glassy Ge₂₅Ga₁₆S₃₉Ta₂₀ by ML-r2SCAN (remark: a learned potential made the glass) → ε_s 18.1
O4 Si3 [P2₁/c], at 300 K by ML-r2SCAN → lattice thermal conductivity κ_pure of isotopically pure material 18.5 W/(m K)
glassy Ge₃₀Sb₅Se₆₅ by ML-r²SCAN+D3 (remark: a learned potential made the glass) → predicted E_g (without band tails) 1.67 eV
Rh12WGe3 [Pmmm] by ML-r2SCAN → intraband plasma frequency 3.37 eV
AlₓGa₁₋ₓN (x = 0.9375)/In₀.₂₅Al₀.₃₁₂₅Ga₀.₄₃₇₅N, (0001) orientation, at the in-plane lattice constant of GaN by ML-HSE06 with spin–orbit coupling (remark: this method failed a lab check) → barrier height for electrons going from Al₀.₉₃₇₅Ga₀.₀₆₂₅N to In₀.₂₅Al₀.₃₁₂₅Ga₀.₄₃₇₅N -1.51 eV
glassy Ge₃₂Se₅₂S₁₆ by ML-r²SCAN with HSE06's shift (remark: a learned potential made the glass; this method failed a lab check) → predicted Tauc optical gap 1.69 eV
intermetallic Nb₃AuAl₃ [Cmcm] by ML-r2SCAN → predicted bandgap 0.00 eV
SrSnO₃/SrHfO₃, (001) orientation, at the in-plane lattice constant of LSAT by an ML model of a dielectric-dependent hybrid with spin–orbit coupling (remark: this method failed a lab check) → barrier height for holes going from SrSnO₃ to SrHfO₃ -0.34 eV
4H-SiC channel with an a-B₀.₇Hf₀.₃O₁.₆₅ dielectric by ML-r²SCAN with hybrid band edges (remark: a learned potential made the glass; this method failed a lab check) → conduction-edge offset (B₀.₇Hf₀.₃O₁.₆₅ relative to 4H-SiC) 2.13 eV
intermetallic ThMgRh₃(010) [Fmm2] by ML-RPBE → RPBE adsorption energy of OH -1.08 eV
hafnium chromium germanide HfCrGe [Pnma], (100) slab by ML-RPBE → RPBE ΔE_ads(*N) -2.03 eV
glassy C₄₁Si₃₄H₂₁O₄ (ρ = 2.405 g/cm³) by ML-r²SCAN+rVV10 (remark: a learned potential made the glass) → Young's modulus E 192 GPa